Estimates for ideal, clean interfaces

surrogate r2SCAN+rVV10 predicts that TiO(20-1) (C2/m) on top of Li(110) (Im-3m) has an interfacial work of separation of 1.38 J/m2.
surrogate r2SCAN+rVV10 predicts that Cu2CdSiTe4(110) (I-42m) on top of RbYS2(10-14) (R-3m) has an interfacial work of separation of 0.44 J/m2.